{"compound": "Cu (111) on LiF (110)", "method": "ML-r2SCAN+rVV10 with HSE06 band edges", "electron barrier [eV]": 6.15}
{"compound": "Rh (001) on ZnTiO3 (0001)", "method": "ML-r2SCAN+rVV10 with HSE06 band edges", "electron barrier [eV]": 2.08}
{"compound": "Cd (0001) on Mg2SiO4 (100)", "method": "ML-r2SCAN+rVV10 with HSE06 band edges", "electron barrier [eV]": 3.17}
{"compound": "Cu3Au (111) on YF3 (001)", "method": "ML-r2SCAN+rVV10 with HSE06 band edges", "electron barrier [eV]": 4.62}